Machine-learning estimates, not calculations

Compound	Functional	Work of separation [J/m²]
hexagonal BaAgSb(10-12) deposited on tetragonal SnO2(100)	ML-predicted r2SCAN+rVV10	1.19